## MgN2O6 (space group C2/c, No. 15), (010) facet, from the bulk band edges
ML-r2SCAN meta-GGA results
E_vac − E_VBM: 8.91 eV

## C16H6O10Ti2 (space group I4_122, No. 98), (101) facet, from the bulk band edges
ML-r2SCAN meta-GGA results
E_vac − E_VBM: 6.82 eV

## Cs2KMo3F12 (space group R-3m, No. 166), (01-15) facet, from the bulk band edges
ML-r2SCAN+U results
E_vac − E_VBM: 5.43 eV

## Tl3OBr (space group P6_3/mmc, No. 194), (10-12) facet, from the bulk band edges
ML-r2SCAN meta-GGA results
E_vac − E_VBM: 4.80 eV

## PrHo3Te6 (space group P2_1/m, No. 11), (001) facet, from the bulk band edges
ML-HSE06 hybrid DFT results
remark: 4f levels left out
E_vac − E_VBM: 4.84 eV

## CaMg2MnAl3FeO11 (space group Imm2), (100) surface, from the bulk band edges
ML-r2SCAN+U results
E_vac − E_VBM: 6.20 eV

## OsGaAl (space group Fdd2, No. 43), (011) facet, from the bulk band edges
ML-HSE06 hybrid DFT results
E_vac − E_VBM: 4.35 eV

## Ac3NiAlS7 (space group P6_3, No. 173), (11-20) facet, from the bulk band edges
ML-r2SCAN meta-GGA results
E_vac − E_VBM: 4.04 eV

## Ba3Ti2MoO10 (space group Aem2), (010) surface, from the bulk band edges
ML-HSE06 hybrid DFT results
E_vac − E_VBM: 6.91 eV

## GaTeSe (space group C2/m), (20-1) surface, from the bulk band edges
ML-HSE06 hybrid DFT results
E_vac − E_VBM: 5.20 eV

## Ba2ZnMoO6 (space group I4/m, No. 87), (100) facet, from the bulk band edges
ML-r2SCAN meta-GGA results
E_vac − E_VBM: 6.22 eV

## K12Mn2V12Zn3SnO42 (space group P1), (100) surface, from the bulk band edges
ML-HSE06 hybrid DFT results
E_vac − E_VBM: 4.49 eV